Predictions of a model fitted to DFT for materials that may not exist.

ML-DFT-r2SCAN gives HgGa₂SiAs₄ [Pmn2₁, no. 31] a bulk modulus of 70 GPa. ML-r2SCAN+rVV10 gives bilayer GeBr2 (remark: this method failed a lab check) a work of separation of 0.21 J/m². ML-r2SCAN with HSE06 band edges gives Li on Te's site in Na3LiZnTeO6 [C2] (remark: further charges may be stable) a transition level above valence band (0/-1) of 1.5 eV. ML-r2SCAN+rVV10 gives PbTe2O6 [C2/m] a mean electron mass of 0.8 m_e. ML-r2SCAN with hybrid band edges gives a-B₀.₆Si₀.₄O₁.₇/Si (remark: a learned potential made the glass; this method failed a lab check) an electron barrier of 3.6 eV. ML-r2SCAN+rVV10 gives Ag₂ZrV₅Te₈ [P-1, no. 2] a hole mass of 2.0 m_e. ML-DFT-r2SCAN gives Sr7MgAl16Pd3Au21 [I4mm] a plasma frequency of 4.5 eV. ML-DFT-r2SCAN gives ordered MgSe₀.₂S₀.₈ [Fdd2, no. 43] (temperature: 300) a mean lattice thermal conductivity with one isotope of each element at 300 K by the Boltzmann equation in r2SCAN of 12 W/(m K). ML-r2SCAN with HSE06 band edges gives ErSi/AlGaN₂(0001) (remark: this method failed a lab check; 4f levels left out) an electron barrier of 0.9 eV. ML-r2SCANh gives Bi2SiTe4 [P-1] an estimated band gap of 0.9 eV. ML-r2SCAN with HSE06's shift gives amorphous Ti64Te36 oxide (remark: a learned potential made the glass; this method failed a lab check) an estimated Tauc gap of 3.7 eV. ML-DFT-r2SCAN predicts that Ca₂LaZn₆ [P6/mmm, no. 191] has an estimated band gap of 0.0 eV. ML-r2SCAN+U predicts that the neutral point defect Vac_O in NiMnAl₄O₉ [Cc, no. 9] (μ_O at the O-rich limit) has a defect formation energy of 3.7 eV. ML-r2SCAN+D3 gives a-Sb₀.₁₅Te₀.₆₈Se₀.₁₇ (remark: a learned potential made the glass) an estimated gap without tail states of 0.9 eV. ML-r2SCAN+rVV10 predicts that In4PtCuZn2 [P-6m2] has a bulk modulus of 88 GPa. ML-DFT-r2SCAN gives TaMoN/ZnSe(110) an interface energy of 0.2 J/m².